# Approximate values from a learned model for possibly hypothetical materials (not calculations)

[ML-r2SCAN] V2LiK3O7 in C222_1: energy-harvesting figure of merit FOM_max = 0.29 GPa
[ML-r2SCAN+U and HSE06] CoGa2O4 in P4_122: energy-harvesting figure of merit FOM_max = 0.00 GPa
[ML-r2SCAN] TlB3O6 in C2: energy-harvesting figure of merit FOM_max = 12.63 GPa
[ML-r2SCAN+U] ScCoLaO6 in P312: energy-harvesting figure of merit FOM_max = 1.93 GPa
[ML-r2SCAN] beta-CaB4O7: energy-harvesting figure of merit FOM_max = 9.66 GPa
[ML-r2SCAN] Zn2AlSbO6 in R3: energy-harvesting figure of merit FOM_max = 1.70 GPa
[ML-r2SCAN] Y5Nd3Ac2O15 in Pm: energy-harvesting figure of merit FOM_max = 0.25 GPa
[ML-r2SCAN and HSE06] LiO3 in Imm2: energy-harvesting figure of merit FOM_max = 2.68 GPa
[ML-r2SCAN+rVV10 and r2SCAN] SnZnLi2O4 in Pc: energy-harvesting figure of merit FOM_max = 14.46 GPa
[ML-r2SCAN] Fe2BeGeN4 in I-42m: energy-harvesting figure of merit FOM_max = 0.87 GPa
[ML-PBEsol] NbY3O7 in C222_1: energy-harvesting figure of merit FOM_max = 0.59 GPa
[ML-r2SCAN+rVV10 and r2SCAN] V3Cr2TlS8 in Cm: energy-harvesting figure of merit FOM_max = 0.49 GPa